Machine-learning estimates, not calculations

tetragonal FePd(101)/hexagonal PrBr3(11-20) / ML-predicted r²SCAN+rVV10 (remark: this method failed a lab check: work of separation) / work of separation: 0.53 J/m²
wolframite-type ZnWO4(110)/trigonal MgAl2C2(0001) / ML-predicted r²SCAN+rVV10 / work of separation: 1.86 J/m²
tetragonal VNi3(101)/L12-ordered CuAu3(110) / ML-predicted r²SCAN+rVV10 / work of separation: 4.09 J/m²
tetragonal TaRu(110)/tetragonal Sr4P2O(101) / ML-predicted r²SCAN+rVV10 (remark: this method failed a lab check: work of separation) / work of separation: 1.8 J/m²
Pnma SrNbO3(010) on P63/mmc Hf(0001) / ML-predicted r²SCAN+rVV10 / work of separation: 2.8 J/m²
body-centered cubic Li(110)/M'-type GdTaO4(001) / ML-predicted r²SCAN+rVV10 (remark: this method failed a lab check: work of separation) / work of separation: 1.47 J/m²
hexagonal Mg(10-11)/tetragonal PdHg(110) / ML-predicted r²SCAN+rVV10 / work of separation: 2.15 J/m²
hexagonal close-packed Lu(10-11)/MoSi2-type OsAl2(101) / ML-predicted r²SCAN+rVV10 (remark: this method failed a lab check: work of separation) / work of separation: 3.44 J/m²
tetragonal Ta2Si(112)/hexagonal Ru(10-11) / ML-predicted r²SCAN+rVV10 / work of separation: 5.37 J/m²
Cmcm TiSi2(010) on Imm2 SrSi6N8(010) / ML-predicted r²SCAN+rVV10 (remark: this method failed a lab check: work of separation) / work of separation: 2.46 J/m²
H-phase Ti2AlN(0001)/cubic CdS(110) / ML-predicted r²SCAN+rVV10 (remark: this method failed a lab check: work of separation) / work of separation: 2.83 J/m²
D0a Cu3Al(100)/tetragonal WSi2(110) / ML-predicted r²SCAN+rVV10 / work of separation: 3.6 J/m²
Pnma Rb2ZnCl4(011) on P63mc MgTe(10-10) / ML-predicted r²SCAN+rVV10 / work of separation: 0.35 J/m²
monoclinic TaSb2(20-1)/face-centered cubic Pb(111) / ML-predicted r²SCAN+rVV10 / work of separation: 1.02 J/m²
hexagonal Ti3Se4(10-10)/cubic PrH2(110) / ML-predicted r²SCAN+rVV10 / work of separation: 1.42 J/m²
B2 PrHg(110)/hexagonal La(0001) / ML-predicted r²SCAN+rVV10 / work of separation: 1.77 J/m²
hexagonal PdTe(10-10)/chalcopyrite CaGeN2(001) / ML-predicted r²SCAN+rVV10 (remark: this method failed a lab check: work of separation) / work of separation: 0.94 J/m²
P42/mnm RuO2(101) on P312 SrGeTeO6(11-20) / ML-predicted r²SCAN+rVV10 (remark: this method failed a lab check: work of separation) / work of separation: 1.42 J/m²
hexagonal NbAu2(10-10)/orthorhombic Ag2GeO3(001) / ML-predicted r²SCAN+rVV10 (remark: this method failed a lab check: work of separation) / work of separation: 3.52 J/m²
P63/mcm Ti5Si3(0001) on Fd-3m ZrW2(100) / ML-predicted r²SCAN+rVV10 / work of separation: 4.7 J/m²
ilmenite-type CaSnO3(0001)/rhombohedral Ba3As2O8(0001) / ML-predicted r²SCAN+rVV10 / work of separation: 1.54 J/m²
monoclinic Al2O3(100)/orthorhombic TlF(001) / ML-predicted r²SCAN+rVV10 / work of separation: 0.77 J/m²
hexagonal TaB2(0001)/TiO2(101) (P42/mnm) / ML-predicted r²SCAN+rVV10 (remark: this method failed a lab check: work of separation) / work of separation: 3.18 J/m²
TaN(10-10) (P-6m2)/γ-Ni(110) / ML-predicted r²SCAN+rVV10 / work of separation: 2.78 J/m²
P6/mmm VB2(10-12) on I-42d AgGaS2(101) / ML-predicted r²SCAN+rVV10 (remark: this method failed a lab check: work of separation) / work of separation: 2.38 J/m²
orthorhombic TiSi(210)/face-centered cubic Rh(111) / ML-predicted r²SCAN+rVV10 / work of separation: 4.64 J/m²
monoclinic MoO2(010)/trigonal Ti2O(10-10) / ML-predicted r²SCAN+rVV10 / work of separation: 4.65 J/m²
orthorhombic ZrGeTe4(010)/hexagonal MoS2(0001) / ML-predicted r²SCAN+rVV10 / work of separation: 0.2 J/m²
anti-ThCr2Si2-type Gd2BiO2(101)/hexagonal ZrB2(11-20) / ML-predicted r²SCAN+rVV10 / work of separation: 1.85 J/m²
cubic ThN(111)/face-centered cubic Al(110) / ML-predicted r²SCAN+rVV10 / work of separation: 2.59 J/m²
cubic CoSi(100)/body-centered cubic W(110) / ML-predicted r²SCAN+rVV10 / work of separation: 4.63 J/m²
tetragonal WSi2(001)/cubic TaN(100) / ML-predicted r²SCAN+rVV10 / work of separation: 3.36 J/m²